Crystal & Method & Remark & Ideal work of separation with unrelaxed surfaces [J/m^2] \\
\hline
crystalline AuTc/amorphous HfO$_2$ & ML-r²SCAN & a learned potential made the glass & 1.38 \\